compound  symmetry  theory  magnetization M [Bohr magnetons per atom]
NbF<sub>2</sub>  I4/mmm  ML-DFT (r2SCAN)  0.000